Estimates, from a fitted model

For each compound: ML-estimated band gap [electron volts]; ML-estimated thermal conductivity k [W m⁻¹ K⁻¹]; ML-estimated polycrystalline bulk modulus [GPa]; ML-estimated atomic volume [Å³/atom]
SrO₀.₉₉S₀.₀₁, 5.63 9 92 17.08
Rb₂.₇Cs₀.₃Tb₂DyTe₆, 2.09 1.0 28.3 37.3
N3O, 4.17 2.8 8.1 13.73
titanium manganese oxide (Ti₀.₇Mn₀.₃O₂) (I4₁/amd), 2.22 7.1 175 11.03
PrEr₃Se₃S₃, 1.79 1.3 72 24.5
Bi3AsS5Br2, 1.60 0.59 27.8 25.6
Ge₂Sb₂Te₄Se₀.₉₄S₀.₀₆, 0.60 0.50 39.5 28.7
Li₂Mn₃P₄H₄O₁₂, 4.95 1.9 53 11.38
Ba₂BrN, 1.92 1.2 40.6 29.1
magnesium tantalum oxide (Mg₂TaO₆), 4.37 4.6 145 10.90
SrBr₂O₆ (Pa3̄), 5.25 1.7 32.2 16.24
yttrium dysprosium oxide (YDyO₃), 5.65 3.7 153 14.35
Bi1.2In0.8Se3, 0.84 0.66 40.3 27.4
manganese oxide (MnO₄), 1.95 3.8 14.8 14.38
aluminum indium nitride (Al₀.₈₄In₀.₁₆N), 4.49 15 186 11.13
Ni0.2Ag0.8S, 0.74 0.55 56 19.45
BaSm2Si3O10, 6.31 1.4 99 13.75
As₀.₆P₀.₄, 0.21 9 31.4 21.2
Ti₀.₉₉Te₀.₀₁I₄O₁₂, 3.37 1.3 38.9 14.67
Ce₂MoSe₃O₁₂, 2.91 1.4 54 14.37
CdLaClO₂ (I4/mmm), 3.85 2.5 82 17.57
WS₀.₆₉Se₁.₃₁, 1.77 30 54 19.48
Tl₂Cu₂GeO₄, 2.05 1.2 44.3 16.31
cesium cadmium gold antimonide (CsCdAu₀.₁Sb₀.₉), 0.62 0.68 20.7 36.7
europium cobalt oxide (EuCoO₃), 1.28 5.9 177 10.76
rubidium terbium lithium sulfide (RbTb₂Li₃S₅) (Cmcm), 2.89 1.3 42.8 22.1
zinc yttrium oxide (Zn₀.₈₅Y₀.₁₅O), 3.40 7.8 132 12.65
PrBi₁.₆Fe₀.₄BrO₄, 1.77 1.3 74 17.11
Cu₁₀Ba₀.₀₁Hg₁.₉₉Sb₄S₁₃, 1.29 0.62 51 20.0
thallium aluminum sulfide (TlAlS₂), 2.74 1.1 33.2 24.1
Ba₀.₂Sr₁.₈ZnWO₆, 3.65 2.4 140 12.68
CuTiSnTe4, 0.16 0.9 33.3 27.4